ML estimates for real and hypothetical materials (not first-principles results):

tetragonal Ba-Co-In compound BaCoIn₆ in P4/mmm, (001) surface plane
functional: ML-RPBE
H adsorption energy (RPBE): -0.09 eV

cubic Li-Hg-Bi compound Li₂HgBi in F4̄3m, (111) surface plane
functional: an ML model of the study of adsorption in HSE06 (starting from r2SCAN's structures)
CO adsorption energy (HSE06): -0.31 eV